Estimates for ideal, clean interfaces

film of L21 Co2FeAl(111) on cubic lanthanum monosulfide (100) by ML-r2SCAN+rVV10 → ideal work of separation (W_sep) 2.05 J m⁻²
film of bcc potassium(110) on cubic zirconia(110) by ML-r2SCAN+rVV10 (remark: this method failed a lab check: work of separation) → ideal work of separation (W_sep) 0.52 J m⁻²